Rough figures, taken from calculations and perturbed at random

Q: What does approximate HSE06 give for Br(i) [+1] in ZrSiO4 (space group I41/amd) (zircon-type)?
A: The hopping barrier for long-range diffusion (along [0 0 1]) is 0.55 eV.